Surrogate-model predictions

{"compound": "matlockite-structured LaOBr(001) covered by Os(0001)", "method": "ML-predicted r2SCAN+rVV10", "remark": "this method failed a lab check: a work of adhesion's change between two substrates", "work of separation [J/m^2]": 0.58}
{"compound": "I4/mmm La2O2Te(103)/Pm-3m RbHgF3(110)", "method": "ML-predicted r2SCAN+rVV10", "work of separation [J/m^2]": 1.35}
{"compound": "Pnma HfSi(001)/P4/mmm FePt(001)", "method": "ML-predicted r2SCAN+rVV10", "work of separation [J/m^2]": 3.78}
{"compound": "R-3m RbTbS2(10-11)/Fm-3m BaO(100)", "method": "ML-predicted r2SCAN+rVV10", "work of separation [J/m^2]": 0.37}
{"compound": "Cmcm VB(010)/P-6m2 WC(10-11)", "method": "ML-predicted r2SCAN+rVV10", "work of separation [J/m^2]": 5.23}
{"compound": "Fm-3m Co2MnGe(110) on F-43m GaP(110)", "method": "ML-predicted r2SCAN+rVV10", "remark": "this method failed a lab check: work of separation", "work of separation [J/m^2]": 2.24}
{"compound": "Pm-3m SrMg(100) on I4mm Pb2ZrTiO6(100) [perovskite (110)]", "method": "ML-predicted r2SCAN+rVV10", "remark": "this method failed a lab check: work of separation", "work of separation [J/m^2]": 2.29}
{"compound": "Fm-3m Ag(111) on P63/mmc Pt2Si3(10-10)", "method": "ML-predicted r2SCAN+rVV10", "work of separation [J/m^2]": 1.92}
{"compound": "Pm-3m HoHg(100) on Fm-3m ZrB12(100)", "method": "ML-predicted r2SCAN+rVV10", "work of separation [J/m^2]": 3.86}
{"compound": "P4mm BaTiO3(210)/R-3m TlBiS2(10-14)", "method": "ML-predicted r2SCAN+rVV10", "work of separation [J/m^2]": 1.13}
{"compound": "Fm-3m PbS(100)/Fm-3m Li2S(111)", "method": "ML-predicted r2SCAN+rVV10", "work of separation [J/m^2]": 0.33}
{"compound": "P6/mmm LaCu2(0001)/Cmc21 Zn2PN3(100)", "method": "ML-predicted r2SCAN+rVV10", "remark": "this method failed a lab check: work of separation", "work of separation [J/m^2]": 1.93}